VTc2Si in P42/mmc was studied in ML-r2SCAN meta-GGA, where its Drude plasma energy ħΩ_p equals 4.5 eV.